Estimated by a model fitted to DFT

compound; functional; remark; work of separation [J/m2]
orthorhombic MoP2 (010)/columbite-type MgNb2O6 (110); ML-r2SCAN+rVV10; this method failed a lab check: work of separation; 0.45
film of Ir (111) on MoN (0001); ML-r2SCAN+rVV10; this method has passed no lab check, and failed one on pairs that react; 3.25
cubic Mo3Ge (111)/trigonal SrMg2N2 (0001); ML-r2SCAN+rVV10; this method failed a lab check: work of separation; 2.72
orthorhombic SrH2 (100)/rhombohedral Ag3AsSe3 (11-20); ML-r2SCAN+rVV10; -; 0.91